compound; symmetry; functional; plasma frequency [eV]
Mn12Fe3Pd24Ru; Pmmn; ML-r2SCAN meta-GGA; 3.12
NbPtAs; Cmmm; ML-r2SCAN meta-GGA; 3.40
Mn17CrFe13Ni6; P-3m1; ML-r2SCAN meta-GGA; 3.15
CaNi2Al9; P6/mmm; ML-r2SCAN meta-GGA; 4.25